# Output of a DFT surrogate for possibly hypothetical materials

ML-r2SCAN+rVV10 run on Sr(0001) (P6_3/mmc)/SrCO3(100) (Pnma) interface (remark: this method failed a lab check) finished: work of separation = 0.64 J/m²